# Values estimated by a neural network for real and hypothetical materials

| Compound | Symmetry | Functional | Estimated volume deformation potential of the minimum direct band gap [eV] |
|---|---|---|---|
| C2Ag | P21/c | ML-r2SCAN+rVV10 | 1.88 |
| LiZnSeO4F | P1, no. 1 | ML-r2SCAN | -1.65 |